{"compound": "tetragonal CaSc2GaO", "space_group": "P4/mmm", "method": "ML-r2SCAN", "estimated bandgap energy [eV]": 0.00}
{"compound": "tetragonal ScPt3Si", "space_group": "I4mm", "method": "ML-r2SCAN", "plasma frequency ωp [eV]": 4.19}
{"compound": "tetragonal Np2UTl2Ga3Se10", "space_group": "P4/mmm", "method": "ML-r2SCAN+rVV10", "enthalpy of formation [eV atom⁻¹]": -1.10}
{"compound": "orthorhombic KSn2Ge3", "space_group": "Cmcm", "system": "(221) face", "method": "ML-r2SCAN", "work function Φ [eV]": 3.86}
{"compound": "amorphous Nb83Y13Si4 oxynitride with 53% N", "method": "ML-r2SCAN with HSE06's shift", "remark": "a learned potential made the glass; this method failed a lab check", "estimated Tauc gap [eV]": 2.94}
{"compound": "CuZn (110) in contact with Sn-terminated Ti2SnC (0001)", "method": "ML-r2SCAN+rVV10", "remark": "this method failed a lab check", "work of interfacial separation per unit area [J/m²]": 2.00}
{"compound": "tetragonal SrPdCuSi2", "space_group": "I-4m2", "method": "ML-r2SCAN", "estimated bandgap energy [eV]": 0.00}
{"compound": "orthorhombic ScZn2Au", "space_group": "Cmcm", "method": "ML-PBEsol + SOC", "ρ(300 K) [μΩ cm]": 28.0}
{"compound": "tetragonal InGaSb2 (100) [zincblende (110)]/trigonal Sm2O2Se (01-11)", "method": "ML-r2SCAN+rVV10", "remark": "this method failed a lab check", "interface separation energy [J/m²]": 0.41}
{"compound": "tetragonal Zr2BiGe4ScTe", "space_group": "P4mm", "method": "ML-r2SCAN", "enthalpy of formation [eV atom⁻¹]": -0.67}
{"compound": "tetragonal Sr4Ca11TiO16", "space_group": "I4/mmm", "method": "ML-r2SCAN", "remark": "without LO-TO splitting", "ω_max(Γ) [1/cm]": 530}
{"compound": "Zr3Al4C6", "space_group": "R-3m", "system": "Al migration by the interstitial mechanism, path: the easiest", "method": "ML-r2SCAN on a learned potential's paths", "diffusion barrier [eV]": 1.18}
{"compound": "monoclinic BaCaLaBiO6", "space_group": "Pc", "method": "ML-r2SCAN", "ion-clamped dielectric constant (r²SCAN)": 4.27}
{"compound": "Cu (001) in contact with Ta2Si (112)", "method": "ML-r2SCAN+rVV10", "remark": "this method failed a lab check", "work of interfacial separation per unit area [J/m²]": 3.68}
{"compound": "Al0.625Ga0.375Sb/In0.4375Ga0.5625As on Al0.5625Ga0.4375Sb(001)", "method": "ML-HSE06 + SOC", "remark": "this method failed a lab check", "conduction-band offset (In0.4375Ga0.5625As minus Al0.625Ga0.375Sb) [eV]": -1.32}
{"compound": "monoclinic ZrSiCS6", "space_group": "P21/c", "method": "ML-r2SCAN+rVV10", "estimated bandgap energy [eV]": 1.78}
{"compound": "rhombohedral In3Ga2F9", "space_group": "R-3c", "method": "ML-r2SCAN", "hole effective mass mh* [m_e]": 5.7}
{"compound": "TaNbAs9S13", "space_group": "P-1", "method": "ML-HSE06", "estimated bandgap energy [eV]": 1.05}
{"compound": "NaTaO3/SrSn0.75Hf0.25O3 heterojunction (substrate: LaGaO3(001))", "method": "an ML model of a dielectric-dependent hybrid + SOC", "remark": "this method failed a lab check", "valence-band offset (NaTaO3 minus SrHf0.25Sn0.75O3) [eV]": 0.27}
{"compound": "β-Al0.25In0.5Ga1.25O3/β-Al1.5In0.5O3 on β-Al0.5In0.5GaO3(010)", "method": "an ML model of a dielectric-dependent hybrid + SOC", "remark": "this method failed a lab check", "valence-band offset (β-Al0.25In0.5Ga1.25O3 minus β-Al1.5In0.5O3) [eV]": 0.35}
{"compound": "amorphous Co38W43B19", "method": "ML-r2SCAN", "remark": "a learned potential made the glass", "mass per unit volume [g/cm^3]": 14.35}
{"compound": "cubic ordered In0.75Al0.25P", "space_group": "P-43m", "system": "interstitial Al diffusion, ion charge: 3, path: the easiest", "method": "ML-r2SCAN+rVV10 on a learned potential's paths", "diffusion barrier [eV]": 1.57}
{"compound": "K2Na4PI3", "space_group": "P-3m1", "method": "ML-r2SCAN", "estimated bandgap energy [eV]": 1.59}
{"compound": "rhombohedral MgCd2O3", "space_group": "R-3m", "system": "(01-12) face, from the bulk band edges", "method": "ML-r2SCAN", "VBM depth below vacuum [eV]": 5.73}